# Surrogate-model predictions for real and hypothetical materials (not calculations)

[ML-r²SCAN+rVV10] Ba3Al5Si4Sb5As2 in C2/m: average volume per atom = 27.3 Å³/atom